ML-DFT-r2SCAN predicts that Te-doped Al at 700 K has a segregation free energy at grain boundaries (ΔF_seg) of -1.08 eV.
ML-DFT-r2SCAN gives Ta-doped Ru at 600 K a segregation free energy at grain boundaries (ΔF_seg) of -0.26 eV.
ML-DFT-r2SCAN gives Ta-doped Ti at 750 K a segregation free energy at grain boundaries (ΔF_seg) of -0.21 eV.
ML-DFT-r2SCAN predicts that O in Rh at 900 K has a segregation free energy at grain boundaries (ΔF_seg) of -1.11 eV.
ML-DFT-r2SCAN predicts that S-doped Ta at 400 K has a segregation free energy at grain boundaries (ΔF_seg) of -2.29 eV.
ML-DFT-r2SCAN gives Fe in Ag at 600 K a segregation free energy at grain boundaries (ΔF_seg) of -0.10 eV.
ML-DFT-r2SCAN gives O-doped Ag at 600 K a segregation free energy at grain boundaries (ΔF_seg) of -0.36 eV.
ML-DFT-r2SCAN predicts that V-doped Rh at 550 K has a segregation free energy at grain boundaries (ΔF_seg) of -0.13 eV.